ML-r2SCAN+rVV10 gives ZrVS4 in C2/m an unscreened Drude plasma frequency ħω_p of 1.68 eV. ML-r2SCAN gives Al5Nb5Sr2 in Pmmm an unscreened Drude plasma frequency ħω_p of 3.12 eV. ML-r2SCAN predicts that Ga2Zn9Zr3 in Immm has an unscreened Drude plasma frequency ħω_p of 3.53 eV. ML-r2SCAN predicts that B4HfNb3 in Pmm2 has an unscreened Drude plasma frequency ħω_p of 3.83 eV.